Task: estimate the ML-r2SCAN+rVV10 with HSE06 band edges result for ML PtTe2/VS2 (remark: this method failed a lab check).
Answer: Schottky barrier height for electrons 0.91 eV